Compound  Symmetry  System  Functional  Remark  Result
MgN$_2$Si  Pna2$_1$  -  ML-r2SCAN meta-GGA  -  mean linear CTE at 300 K 3.8 10⁻⁶/K
amorphous Ge$_4$Te  -  -  ML-r²SCAN with HSE06's shift  a learned potential made the glass; this method failed a lab check  predicted optical band gap E$_g$ from the Tauc plot 0.29 eV
C7H10AgN3O3  P-1  at 300 K  ML-r2SCAN meta-GGA  -  lattice thermal conductivity κ$_l$ in the absence of isotopic disorder 1.17 W m-1 K-1
amorphous Zr–Ba–O (25.1 at.% Zr, 12.4 at.% Ba and 62.5 at.% O)  -  -  ML-r²SCAN with HSE06's shift  a learned potential made the glass; this method failed a lab check  predicted optical band gap E$_g$ from the Tauc plot 5.23 eV
amorphous SiO$_2$/HfO$_2$ interface modified by an oxide layer of 50 at.% Po and 50 at.% Nb on a cation basis  -  -  ML-r2SCAN meta-GGA  a learned potential made the glass; this method failed a lab check; the HfO2 is largely crystalline  threshold-voltage change (ΔV$_{TH}$) -0.790 V
amorphous Ti–Al–Bi–Hf–O (23 at.% Ti, 5.9 at.% Al, 3.5 at.% Bi, 2.4 at.% Hf and 65.1 at.% O)  -  -  ML-r²SCAN+rVV10  a learned potential made the glass  mass per unit volume 4.91 g/cm³
TiIr contact to GaN(000$\bar{1}$)  -  -  ML-r2SCAN meta-GGA  -  interface energy E$_{int}$ 0.26 J/m^2
P63mc MgTe(11-20) on P4/nmm BiOF(001)  -  -  ML-r²SCAN+rVV10 with HSE06 band edges  -  valence band lineup (MgTe measured from BiOF) 2.70 eV